Estimated by a model fitted to DFT

crystal	theory	remark	interface separation energy [J/m2]
indium(001) deposited on AlInN2(110) [wurtzite (10-10)]	surrogate r2SCAN+rVV10	this method failed a lab check: work of separation	1.41